monoclinic C₂₈H₃₂CdO₉ in No. 5; ML-r2SCAN+rVV10; electron band mass 7.5 m_0
FrSmP4O12 in P21/c; ML-r²SCAN; electron band mass 0.51 m_0